Estimates, from a fitted model

For each compound: ML-estimated band gap E_g [eV]; ML-estimated volume per atom [Å³ per atom]; ML-estimated bulk modulus K [GPa]
Ce4InSbS9: 1.91 24.5 57
hexagonal Mn0.98Y0.02O [P63mc, No. 186]: 3.63 12.38 120
DyI4K: 3.58 42.8 12
Mg0.07Ga1.93O3: 5.08 10.46 190
CuGa0.05In0.95Te2: 1.00 29.4 43
LiYbS2: 2.70 19.59 61
Ba0.999Pd0.001ClF: 7.50 23.6 44
RbSb0.98Bi0.02S2: 1.99 30.0 17